| compound | space group | system | functional | result |
|---|---|---|---|---|
| ReMoPd4Pt2 | P4/mmm | - | ML-r2SCAN | E_f -0.04 eV atom⁻¹ |
| CeNiIn2 | Cmcm | (001) surface | ML-r2SCAN | work function Φ 3.91 eV |
| Sc6In2C | Fm-3m | - | ML-r2SCAN | E_f -0.59 eV atom⁻¹ |
| TlCu7Sb8F48 | Fm-3m | - | ML-r2SCAN | E_f -2.21 eV atom⁻¹ |